Mg<sub>3</sub>Mn<sub>3</sub>CdO<sub>7</sub> (P-1, No. 2) by ML-r2SCAN0 (remark: without LO-TO splitting) -> highest phonon wavenumber at q = 0 (without LO–TO splitting) 567 cm-1
Sr<sub>0.5</sub>Pb<sub>0.5</sub>ZrO<sub>3</sub>/Ba<sub>0.5</sub>Sr<sub>0.5</sub>Hf<sub>0.25</sub>Ti<sub>0.75</sub>O<sub>3</sub> heterojunction, (001) orientation, at the in-plane lattice constant of LaSc<sub>0.25</sub>In<sub>0.75</sub>O<sub>3</sub> by an ML model of a dielectric-dependent hybrid with spin–orbit coupling (remark: this method failed a lab check) -> valence-band edge of Sr<sub>0.5</sub>Pb<sub>0.5</sub>ZrO<sub>3</sub> above that of Ba<sub>0.5</sub>Sr<sub>0.5</sub>Hf<sub>0.25</sub>Ti<sub>0.75</sub>O<sub>3</sub> 0.56 eV
SrS (Fm-3m), Cl on S's site by ML-r2SCAN with HSE06 band edges (remark: further charges may be stable) -> trap level E<sub>t</sub> − E<sub>v</sub> (1+/0) 3.43 eV
Hg<sub>4</sub>ZnTeS<sub>4</sub> (I-4m2, No. 119) by ML-r2SCAN+rVV10 -> formation energy from the elements -0.30 eV atom⁻¹